Within ML-r2SCAN, Ti2Sn2PdO9 (P-1) is found to have a ratio of bulk to shear moduli (K/G) of 2.28.

the indium vanadium fluoride In$_3$VF$_6$ (R$\bar{3}$m, No. 166) was studied in ML-r2SCAN+U, where its ratio of bulk to shear moduli (K/G) equals 2.75.

LaSc2Si4 (Immm) was studied in ML-r2SCAN, where its ratio of bulk to shear moduli (K/G) equals 1.52.

Zn$_{10}$FeCu$_2$Au$_3$ intermetallic (Fmm2, No. 42) was studied in ML-r2SCAN, where its ratio of bulk to shear moduli (K/G) equals 3.62.

Within ML-r2SCAN, AlZr6N3 (P21/m) is found to have a ratio of bulk to shear moduli (K/G) of 2.00.

Within ML-r2SCAN+rVV10, C$_{32}$H$_{30}$Ag$_2$N$_6$O$_6$ (P$\bar{1}$, No. 2) is found to have a ratio of bulk to shear moduli (K/G) of 2.65.

Y2BiFeS7 (Imma) was studied in ML-r2SCAN+U, where its ratio of bulk to shear moduli (K/G) equals 1.88.

Na$_2$Pb$_2$Ge$_2$O$_7$ (P$\bar{3}$, No. 147) was studied in ML-r2SCAN, where its ratio of bulk to shear moduli (K/G) equals 1.91.

KI3 (Pnma) was studied in ML-r2SCAN+rVV10, where its ratio of bulk to shear moduli (K/G) equals 2.12.

Y4P2Se (R-3m) was studied in ML-r2SCAN+rVV10, where its ratio of bulk to shear moduli (K/G) equals 1.66.

Within ML-r2SCAN, PtHfZn$_4$ intermetallic (Pmmm, No. 47) is found to have a ratio of bulk to shear moduli (K/G) of 2.25.

the platinum beryllium silicide PtBeSi (Pnma, No. 62) was studied in ML-r2SCAN, where its ratio of bulk to shear moduli (K/G) equals 3.56.